Estimated by a model fitted to DFT

{"compound": "film of KNdS2 (10-14) on Ba2PdF6 (100)", "method": "ML-estimated r2SCAN+rVV10", "work of separation [J/m²]": 1.03}